crystal  theory  remark  valence band offset of the first layer with respect to the second layer [eV]
InP/AlAs1−xSbx (x = 0.1875) heterojunction, pseudomorphic on InP(110)  ML-HSE06 + SOC  this method failed a lab check  -0.27
GaAs1−xSbx (x = 0.375)/In0.25Al0.125Ga0.625As heterojunction, pseudomorphic on InP(001)  ML-HSE06 + SOC  this method failed a lab check  0.33
AlAs1−xPx (x = 0.25)/GaSb heterojunction, pseudomorphic on InP(001)  ML-HSE06 + SOC  this method failed a lab check  -1.32
CdS0.4375Se0.4375Te0.125/Zn0.0625Mg0.9375Se0.5Te0.5 heterojunction, pseudomorphic on InP(001)  ML-HSE06 + SOC  this method failed a lab check  -0.03
In0.4375Ga0.5625As/Cd0.125Mg0.875Se on Zn0.625Cd0.375Se(001)  ML-HSE06 + SOC  this method failed a lab check  1.63
InxAl1−xP (x = 0.25)/In0.5625Ga0.4375As0.3125P0.6875 heterojunction, pseudomorphic on GaAs(001)  ML-HSE06 + SOC  this method failed a lab check  -0.60
In0.625Ga0.375As0.4375P0.5625/GaAs1−xSbx (x = 0.6875) heterojunction, pseudomorphic on InP(001)  ML-HSE06 + SOC  this method failed a lab check  -0.73
CdxMg1−xTe (x = 0.125)/CdTe heterojunction, pseudomorphic on MgTe(001)  ML-HSE06 + SOC  this method failed a lab check  -0.63
HgxCd1−xTe (x = 0.5)/CdxMg1−xTe (x = 0.3125) heterojunction, pseudomorphic on CdS0.5Te0.5(001)  ML-HSE06 + SOC  this method failed a lab check  0.76
In0.875Al0.125As0.4375Sb0.5625/In0.5Al0.4375Ga0.0625As0.875Sb0.125 heterojunction, pseudomorphic on In0.25Al0.75As(001)  ML-HSE06 + SOC  this method failed a lab check  0.77
InxGa1−xAs (x = 0.625)/InxAl1−xP (x = 0.6875) heterojunction, pseudomorphic on InP(001)  ML-HSE06 + SOC  this method failed a lab check  0.51
In0.75Ga0.25As0.9375Sb0.0625/AlAs0.3125P0.5Sb0.1875 heterojunction, pseudomorphic on GaAs(001)  ML-HSE06 + SOC  this method failed a lab check  0.74